Values estimated by a neural network for known or invented materials

amorphous Sn55Al39Ca6 oxide by ML-r2SCAN+rVV10 (remark: a learned potential made the glass) -> density ρ 5.3 g/cc
NNi in Fm-3m, No. 225, (1 0 0) surface by an ML model of the study of adsorption in HSE06 (starting from r2SCAN's structures) -> HSE06 adsorption energy of OH 0.6 eV
B6HfO18Sr7 in R-3, No. 148, N-for-O substitution (NO) by ML-r2SCAN with HSE06 band edges (remark: further charges may be stable) -> (+/0) defect level above the top of the valence band 0.6 eV
InP in P6_3mc, No. 186, (11-21) surface by ML-DFT-r2SCAN -> IP 5.3 eV
β-Al0.25In0.25Ga1.5O3/β-Al1.5In0.5O3 on β-Al0.5In0.25Ga1.25O3(−201) by an ML model of a dielectric-dependent hybrid + spin-orbit coupling (remark: this method failed a lab check) -> CBM of the second layer relative to the first layer 0.9 eV
Cs2CuNbTe4 in Fddd, No. 70 by ML-r2SCAN+rVV10 -> predicted band-gap energy 1.2 eV
SrZr0.5Ti0.5O3/BiInO3 heterojunction, (001) orientation, at the in-plane lattice constant of NdGaO3 by an ML model of a dielectric-dependent hybrid + spin-orbit coupling (remark: this method failed a lab check) -> CBM of the second layer relative to the first layer 0.0 eV
HfCoC2 in Fm-3m by ML-DFT-r2SCAN -> formation energy from the elements -0.1 eV/atom
Ca4Sb3S in P2/c by ML-r2SCAN+rVV10 -> unscreened plasma frequency 2.7 eV
Ag2Mg2O3 in R-3m, Ag and Mg on each other's sites, charge: 0 by ML-DFT-r2SCAN -> formation energy of a close antisite pair 2.4 eV
Cu3SbS4 in I-42m, (103) surface by ML-r2SCAN+rVV10 -> surface energy 0.5 J m-2
NaPd3B in Pm-3m, (100) surface by ML-DFT-r2SCAN -> surface energy 1.3 J m-2